| formula | symmetry | functional | formation energy [eV/atom] |
|---|---|---|---|
| calcium hafnium nitride Ca4HfN4 | Pnma, orthorhombic | ML-DFT-r2SCAN | -1.29 |